| crystal | symmetry | system | method | E_vac − E_VBM [eV] |
|---|---|---|---|---|
| Se | P3121 | (10-11) surface, from the bulk band edges | ML-r2SCAN+rVV10 | 5.26 |
| LaMgMnSnO6(110) surface | Pc, monoclinic | from the bulk band edges | ML-HSE | 5.66 |
| BiGd3S6(001) surface | P21/m, monoclinic | from the bulk band edges | ML-HSE | 5.87 |
| MgSnP2O7 | P-1 | (-112) surface, from the bulk band edges | ML-r²SCAN | 6.86 |
| Mn2VO4(001) surface | P21/c, monoclinic | from the bulk band edges | ML-r2SCAN+U | 4.71 |
| LaAg3F6(100) surface | P21/c, monoclinic | from the bulk band edges | ML-r²SCAN | 6.31 |
| SrNiO2(001) surface | Cmcm, orthorhombic | from the bulk band edges | ML-r2SCAN+U | 3.88 |
| Pu4Mg3Ta9Si4O32(001) surface | P1, triclinic | from the bulk band edges | ML-r2SCAN+U | 4.03 |
| PbGa4O7(201) surface | C2/c, monoclinic | from the bulk band edges | ML-HSE | 7.53 |
| Bi2Sn2O7 | C2/m | (010) surface, from the bulk band edges | ML-r²SCAN | 5.65 |
| V3NiO6F4 | P213 | (110) surface, from the bulk band edges | ML-r²SCAN | 7.42 |
| Na2CrO2(BO4) | P21/c, monoclinic | (10-1) surface plane, from the bulk band edges | ML-r²SCAN | 6.73 |
| MgP2O6 (magnesium metaphosphate) | P21/c, monoclinic | (100) surface plane, from the bulk band edges | ML-HSE | 10.73 |
| BaLaCuO2(BO3) | P4bm, tetragonal | (100) surface plane, from the bulk band edges | ML-r²SCAN | 5.50 |
| alpha-gadolinium metaborate(10-1) surface | - | from the bulk band edges | ML-r²SCAN | 7.10 |
| Hf2Fe2O7(001) surface | P-1, triclinic | from the bulk band edges | ML-r²SCAN | 6.72 |